ML estimates for real and hypothetical materials (not simulated directly).

ML-DFT-r2SCAN predicts that YRh4ZnBi2 [P4/mmm] has a 12 component of the elastic stiffness tensor in Voigt notation of 93 GPa.